1. BaCaMgH$_{6}$ [Fdd2, #43]: ML-DFT-r2SCAN effective mass of a hole (m*$_{h}$) 1.3 m_e
2. Mg$_{15}$Ta$_{3}$ReSb$_{6}$N$_{11}$ [Pc, #7]: ML-DFT-r2SCAN formation energy -0.8 eV atom⁻¹
3. zinc metagermanate (ZnGeO$_{3}$) [P3$_{1}$12, #151], (0001)-oriented surface: ML-DFT-r2SCAN ionization potential (IP) 6.7 eV
4. Mg$_{5}$Rh$_{4}$(1 0 1) slab [Pnma, #62]: ML-DFT-r2SCAN WF 3.8 eV
5. Y4MnTe7 [Cm]: ML-r2SCAN+D4 bulk modulus B$_{0}$ 46 GPa
6. SrAu2O4 [I41], (100) surface: ML-DFT-r2SCAN γ$_{surf}$ 1.4 J m-2
7. KBaMnPaMo$_{6}$ [P4/nmm, #129]: ML-DFT-HSE06 predicted bandgap energy 0.0 eV
8. Im-3m Ta(110) on Cc Cu2SnS3(010): ML-r2SCAN+rVV10 with HSE06 band edges (remark: this method failed a lab check) barrier height Φ$_{Bn}$ -0.1 eV
9. amorphous Si$_{0.51}$Zr$_{0.43}$Al$_{0.06}$O$_{0.504}$N$_{0.978}$: ML-DFT-r2SCAN (remark: a learned potential made the glass) static relative permittivity ε$_{r}$ 16
10. amorphous 78.8SiO$_{2}$–15.2B$_{2}$O$_{3}$–6.1Li$_{2}$O (mol%): ML-r2SCAN+rVV10 (remark: a learned potential made the glass) Young's modulus E 54 GPa
11. L21 Co$_{2}$FeAl (111)/rhombohedral Y$_{6}$WO$_{12}$ (10$\bar{1}$1) interface: ML-r2SCAN+rVV10 with HSE06 band edges (remark: this method failed a lab check) barrier height Φ$_{Bn}$ 0.6 eV
12. orthorhombic Ru$_{5}$Si$_{3}$ (010)/trigonal Ge$_{2}$Sb$_{2}$Te$_{5}$ (0001): ML-r2SCAN+rVV10 (remark: this method failed a lab check) W$_{sep}$ 1.6 J m-2
13. Ir (111) coating on MgF$_{2}$ (100): ML-r2SCAN+rVV10 (remark: this method failed a lab check) W$_{sep}$ 0.4 J m-2
14. CdIBr [Pnma], (011) surface: ML-r2SCAN+rVV10 ionization potential (IP) 6.7 eV
15. β-thorium chloride, Li$_\text{i}$ defect, growth conditions most conducive to defect formation: ML-r2SCAN+rVV10 with HSE06 band edges (remark: further charges may be stable) defect formation energy with E$_{F}$ halfway between the VBM and CBM -1.2 eV
16. FrRbTl$_{2}$Br$_{4}$ [P2/m, #10]: ML-r2SCAN+rVV10 effective mass of a hole (m*$_{h}$) 1.8 m_e
17. CsAg2HgS4 [P3121]: ML-DFT-HSE06 formation energy -0.3 eV atom⁻¹
18. CaIr–HfSiO$_{4}$ interface: ML-DFT-r2SCAN (remark: a learned potential made the glass; this method failed a lab check) effective metal work function 3.7 eV
19. Pd$_{2}$PtIn$_{3}$ [P4/mmm, #123]: ML-DFT-r2SCAN plasma energy 7.3 eV
20. V$_{8}$Mn [I4/mmm, #139]: ML-DFT-r2SCAN plasma energy 5.3 eV
21. Ba$_{4}$Na$_{2}$P$_{3}$(1 1 1) slab [Amm2, #38]: ML-RPBE RPBE-calculated adsorption energy E$_{ads}$ for CH$_{3}$ 0.4 eV
22. bismuth scandium oxide (BiScO$_{3}$) [I4/m, #87], (2 3 1)-oriented surface: ML-r2SCAN+U ionization potential (IP) 5.5 eV
23. ordered K$_{0.5}$Na$_{0.5}$O [P6$_{3}$/mmc, #194]: ML-DFT-HSE06 predicted bandgap energy 3.6 eV
24. Li$_{2}$Zr$_{6}$BCl$_{15}$ [I4/mmm, #139]: ML-r2SCAN+rVV10 predicted bandgap energy 1.1 eV
25. amorphous Ga89Mg11 oxide: ML-r2SCAN+rVV10 (remark: a learned potential made the glass) energy of formation -2.1 eV atom⁻¹
26. BaLaRh$_{2}$B$_{2}$ [P$\bar{4}$m2, #115]: ML-DFT-r2SCAN shear elastic modulus 21 GPa
27. La$_{2}$Bi$_{4}$O$_{9}$ [P2$_{1}$/c, #14]: ML-DFT-r2SCAN r2SCAN-calculated ε$_{inf}$ 5.2
28. Tl$_{5}$Ge$_{9}$P$_{3}$Ru$_{19}$ [P$\bar{6}$m2, #187], Ru–Tl exchange defect, charge: 0: ML-DFT-r2SCAN formation energy of a close antisite pair 2.3 eV
29. Ag(111) on CaWO4(112) (scheelite structure): ML-r2SCAN+rVV10 (remark: this method failed a lab check) W$_{sep}$ 0.5 J m-2
30. Ca$_{3}$ZnO$_{4}$ [Pmmm, #47]: ML-DFT-r2SCAN shear elastic modulus 73 GPa
31. Cr3VO6 [R-3]: ML-r2SCAN+U effective mass of a hole (m*$_{h}$) 9 m_e
32. amorphous 80.2SiO$_{2}$–19.8K$_{2}$O (mol%): ML-r2SCAN+rVV10 (remark: a learned potential made the glass) Young's modulus E 39 GPa